Estimates, from a fitted model

Columns: ML-estimated band gap [electron volts]; ML-estimated formation enthalpy [eV/atom]
CeAs0.3V0.7O4: 2.36, -3.1
Cl6 Li1 Nb1: 2.91, -1.6
K2 Ni2 S5 Te1: 1.24, -0.66
In2.085Te2.9S0.1: 1.03, -0.46
Li2Cd3Se3.94S0.06O12: 4.85, -1.3
O4 S4 Ti1 Y4 (C2/m): 0.95, -3.0
SrLi4Ga0.04B1.96O6: 6.50, -2.7
Ag3 S4 V1: 1.28, -0.42
Pnma Mg2GeS4: 3.17, -1.2
Rh2 Se3: 0.53, -0.46
VAg0.9Na0.1H2O4: 2.55, -1.5
Cl4 Na1 O12 Y1: 7.08, -0.72
Cs2SCl6: 2.74, -1.2
Nd0.99Yb0.01CoO3: 0.85, -2.6
Hg3 S8 Sb2 (P-4n2): 2.04, -0.23
K2 O18 Re3 S3 Zr1: 2.32, -1.9
Eu0.1Zn0.9O: 3.05, -2.0
Ag1 Al1 Ge3 Se8: 2.16, -0.48
Ba2FeInTe5: 0.54, -1.1
B2 Ca2 Cu1 O6: 2.97, -2.7
K0.96Rb0.04Br: 7.15, -2.0
Cd4 In5 K1 Te12: 1.33, -0.50
Hg1 K2 Si1 Te4: 1.40, -0.63
Mn0.5Ti0.5Se2: 0.46, -0.9